Surrogate-model predictions

Zr-terminated ZrB2(0001) (aluminium diboride structure) covered by K(110) | ML-predicted r2SCAN+rVV10 (remark: this method has passed no lab check, and failed one on pairs that react) | ideal work of separation (W_sep) 1.3 J m⁻²
Ibam Ba2ZnSb2(011) on a P-62m NaO(10-10) substrate | ML-predicted r2SCAN+rVV10 | separation work 0.81 J m⁻²
P213 FeSi(110) on a Fm-3m PbSe(100) substrate | ML-predicted r2SCAN+rVV10 | separation work 1.15 J m⁻²
Cmcm Pd3Te2(010) on a R-3m KLaS2(10-14) substrate | ML-predicted r2SCAN+rVV10 (remark: this method failed a lab check: work of separation) | separation work 0.92 J m⁻²
Fm-3m Al(100) on a Pm-3m TaIr3(110) substrate | ML-predicted r2SCAN+rVV10 | separation work 5.49 J m⁻²
P63/mmc Re(10-11) on a P42/mnm RuO2(100) substrate | ML-predicted r2SCAN+rVV10 | separation work 4.05 J m⁻²
Fm-3m LiI(100) on a Pnnm OsSb2(101) substrate | ML-predicted r2SCAN+rVV10 | separation work 0.45 J m⁻²
Pm-3m ZrIr3(100) on Pnma SrSnO3(001) | ML-predicted r2SCAN+rVV10 (remark: this method failed a lab check: work of separation) | separation work 2.68 J m⁻²
P63/mmc Ti(0001) on a Fm-3m YN(100) substrate | ML-predicted r2SCAN+rVV10 (remark: this method failed a lab check: work of separation) | separation work 2.6 J m⁻²
Pbca HfO2(011) on an I4/mmm KAgO(101) substrate | ML-predicted r2SCAN+rVV10 | separation work 1.3 J m⁻²
Pnma Ru2Si(100) on a P4/mmm FePt(101) substrate | ML-predicted r2SCAN+rVV10 | separation work 3.69 J m⁻²
Pm-3m MgAu(100) on a Cmcm BaPd(010) substrate | ML-predicted r2SCAN+rVV10 | separation work 1.59 J m⁻²